Within ML-r2SCAN, SiSO4 [P1] (remark: without LO-TO splitting) is found to have a highest-frequency Γ mode without LO–TO splitting of 1249 1/cm.
LaMg3As3 [Pnma] was studied in ML-HSE06 (remark: without LO-TO splitting), where its highest-frequency Γ mode without LO–TO splitting equals 323 1/cm.
Within ML-r2SCAN+U, BeCo2Al6O12 [R-3m] (remark: without LO-TO splitting) is found to have a highest-frequency Γ mode without LO–TO splitting of 892 1/cm.
Within ML-r2SCAN+rVV10, Tl6SeSO [R3] (remark: without LO-TO splitting) is found to have a highest-frequency Γ mode without LO–TO splitting of 297 1/cm.
Li2BeSiO4 [C2221] was studied in ML-r2SCAN (remark: without LO-TO splitting), where its highest-frequency Γ mode without LO–TO splitting equals 1014 1/cm.
Rb3Bi2Br9 [P-3m1] was studied in ML-r2SCAN+rVV10 (remark: without LO-TO splitting), where its highest-frequency Γ mode without LO–TO splitting equals 193 1/cm.
palladium triphosphide [Im-3] was studied in ML-r2SCAN (remark: without LO-TO splitting), where its highest-frequency Γ mode without LO–TO splitting equals 438 1/cm.
Ca2ScSbO6 [Pc] was studied in ML-r2SCAN (remark: without LO-TO splitting), where its highest-frequency Γ mode without LO–TO splitting equals 736 1/cm.
Within ML-r2SCAN, Mg3BeSeS3 [P21/c] (remark: without LO-TO splitting) is found to have a highest-frequency Γ mode without LO–TO splitting of 532 1/cm.
dicalcium silicate [C2] was studied in ML-r2SCANh (remark: without LO-TO splitting), where its highest-frequency Γ mode without LO–TO splitting equals 995 1/cm.
CSnO4 [P2/c] was studied in ML-r2SCANh (remark: without LO-TO splitting), where its highest-frequency Γ mode without LO–TO splitting equals 1467 1/cm.
dicalcium stannide [Pm] was studied in ML-r2SCAN (remark: without LO-TO splitting), where its highest-frequency Γ mode without LO–TO splitting equals 202 1/cm.
Within ML-r2SCAN, copper(I) phosphate [P-3m1] (remark: without LO-TO splitting) is found to have a highest-frequency Γ mode without LO–TO splitting of 1069 1/cm.
Ba2CaF6 [Immm] was studied in ML-r2SCAN (remark: without LO-TO splitting), where its highest-frequency Γ mode without LO–TO splitting equals 343 1/cm.
Ga2HfO5 [Cmcm] was studied in ML-r2SCAN (remark: without LO-TO splitting), where its highest-frequency Γ mode without LO–TO splitting equals 813 1/cm.
Within ML-r2SCANh, CdAlSbTe [R3m] (remark: without LO-TO splitting) is found to have a highest-frequency Γ mode without LO–TO splitting of 306 1/cm.
Within ML-r2SCAN+rVV10, BiAlP2S8 [P222] (remark: without LO-TO splitting) is found to have a highest-frequency Γ mode without LO–TO splitting of 622 1/cm.
Within ML-r2SCAN+rVV10, Cu2InAlTe4 [I-42m] (remark: without LO-TO splitting) is found to have a highest-frequency Γ mode without LO–TO splitting of 326 1/cm.
LaHfFe8Si2 [C2/m] was studied in ML-r2SCAN (remark: without LO-TO splitting), where its highest-frequency Γ mode without LO–TO splitting equals 390 1/cm.
NaInHfS3 [Cmcm] was studied in ML-r2SCAN (remark: without LO-TO splitting), where its highest-frequency Γ mode without LO–TO splitting equals 326 1/cm.
Within ML-r2SCAN+rVV10, Cu6GeMoS8 [P2_1/c] (remark: without LO-TO splitting) is found to have a highest-frequency Γ mode without LO–TO splitting of 455 1/cm.
LiAl2Hf2TaO10 [Amm2] was studied in ML-r2SCAN (remark: without LO-TO splitting), where its highest-frequency Γ mode without LO–TO splitting equals 889 1/cm.
Sc3Ge2SbSe8 [Cm] was studied in ML-r2SCAN+rVV10 (remark: without LO-TO splitting), where its highest-frequency Γ mode without LO–TO splitting equals 269 1/cm.
Within ML-r2SCAN, K3NpTe4(TeH)2·3H2O [C2/c] (remark: without LO-TO splitting) is found to have a highest-frequency Γ mode without LO–TO splitting of 3110 1/cm.